Task: estimate the ML-r2SCAN result for ClDyO₃Se (space group #62).
Answer: B0 44.7 GPa

Task: estimate the ML-r2SCAN result for Cs₂K₂O₄Os (space group #152).
Answer: B0 30.0 GPa

Q: What does ML-r2SCAN give for Ag₂Al₄Cr₃Pd₆Ru (space group #25)?
A: The B0 is 151 GPa.

Task: estimate the ML-r2SCAN result for VW4Cr3 (space group P4/mmm).
Answer: B0 286 GPa

Q: What does ML-r2SCAN give for CuMnNbRh (space group #119)?
A: The B0 is 175 GPa.

Q: What does ML-PBEsol give for Cu₇Mn₇Rh₇Se₃₂Sn₃ (space group #143)?
A: The B0 is 82 GPa.

Task: estimate the ML-r²SCAN+rVV10 result for MgO₆Sr₂W (space group #14).
Answer: B0 148 GPa

Task: estimate the ML-r2SCAN result for La₂MgNbO₆ (space group #148).
Answer: B0 155 GPa

Q: What does ML-r2SCAN give for Cs₂F₉Ga₄NaO₃ (space group #4)?
A: The B0 is 44.5 GPa.

Task: estimate the ML-r2SCAN result for Ca₃Se₈Y₅ (space group #166).
Answer: B0 71 GPa

Task: estimate the ML-r2SCAN result for As₂CaGa₂O₇ (space group #155).
Answer: B0 75 GPa

Q: What does ML-r2SCAN give for Th2TiNiGe6 (space group P2/m)?
A: The B0 is 111 GPa.

Q: What does ML-r2SCAN give for AgS₂SeY₄ (space group #10)?
A: The B0 is 80 GPa.

Q: What does ML-r²SCAN+rVV10 give for Ag2SnTeS2 (space group Cmc21)?
A: The B0 is 50.8 GPa.

Task: estimate the ML-r2SCAN result for Ga₇Li₃ (space group #166).
Answer: B0 50.6 GPa

Q: What does ML-r²SCAN+rVV10 give for CCl₂La₄S (space group #25)?
A: The B0 is 69 GPa.

Task: estimate the ML-r²SCAN+U result for Fe₆GaIn₇Se₂₁ (space group #11).
Answer: B0 27.0 GPa

Task: estimate the ML-r²SCAN+rVV10 result for Ag₂I₆Sc (space group #148).
Answer: B0 17.2 GPa

Task: estimate the ML-r2SCAN result for AlLa₂Si (space group #26).
Answer: B0 58 GPa

Q: What does ML-r2SCAN give for InTi4N6 (space group C2/m)?
A: The B0 is 219 GPa.

Q: What does ML-r2SCAN give for ScSnTe (space group P4/nmm)?
A: The B0 is 65 GPa.

Q: What does ML-r²SCAN+D4 give for In3BiPd16Se2 (space group Cmmm)?
A: The B0 is 146 GPa.

Q: What does ML-r2SCAN give for AgAs₂AuSr₂ (space group #181)?
A: The B0 is 59 GPa.

Q: What does ML-r2SCAN give for CaInNiSn (space group #148)?
A: The B0 is 62 GPa.